However they are worded, all statements below give machine-learned estimates of the named method's results, not calculations or measurements. Some random noise has been added.

In this work, the binding energy (positive if they attract) (between neutral defects) for Ge-site Ca adjacent to an O interstitial in zinc-blende Si0.5Ge0.5 (alloy in an ordered configuration) at the ML-HSE06 level is about 1.84 eV.
For the complex binding energy (isolated defects minus complex) for neutral pair from neutral constituents for an oxygen–vacancy defect pair (O(i)–v(Se)) in zinc-blende ZnSe (F-43m), the ML-HSE06 value is 5.1 eV.
Property: interstitial trapping energy (energy before capture minus energy after, neutral charge states throughout); system: diamond-cubic Ge (Fd-3m, no. 227) containing a single Mo interstitial attached to a monovacancy with three Te substituted in its first shell; ML-HSE06 value: 1.6 eV.
In ML-r²SCAN+rVV10, the interfacial work of separation associated with a film of Sb(0001) on Al2O3(0001) (corundum structure) with 8.0 N atoms per square nanometre at the interface (remark: this method failed a lab check: a work of adhesion's change between two substrates) is about 0.8 J m⁻².
With the ML-HSE06 functional, the binding energy (neutral pair relative to its separate neutral parts, positive if bound) for a defect pair in ML MoSe2 with an adsorbed Zn atom next to an adsorbed Ag atom works out to about 1.6 eV.
The ML-HSE06 prediction for the binding energy (positive if they attract) (between neutral defects) of Ni on Ge's site next to Ta on Si's site in zinc-blende SiGe (F-43m, an ordered alloy) is 2.1 eV.
For the complex binding energy for neutral defects (energy cost of separating the pair) for substitutional Hf paired with a Li interstitial defect (Hf_Ge–Li_i) in Ge, the ML-HSE06 value is about 0.69 eV.
In ML-HSE06, the defect-defect binding energy associated with substitutional Fe on the Mo site directly beside a single Cu adatom in ML MoS2 (remark: all defects neutral) is about 2.14 eV.
Applied to the V(110)/ZrO2(110) (polar orthorhombic hafnia structure) boundary decorated with Zr at an areal density of 10.8 nm^-2 (remark: not checked against measurements), ML-r²SCAN gives the film-substrate work of separation (including relaxation, with the impurity remaining on the surface where it is more stable) as 2.09 J m⁻².
The segregation energy (negative when the best interface site is more stable than a site inside the semiconductor) obtained with ML-r²SCAN for interstitial Cl located at the SiGe(001)/NiSi boundary (remark: an idealized interface) is -2.8 eV.
This section concerns TaSi2(0001) (C40 type) coated with Al(001), with S impurities at 4.1e14 cm⁻² at the boundary (remark: not checked against measurements), whose work of separation after relaxation in ML-r²SCAN is 1.2 J m⁻².
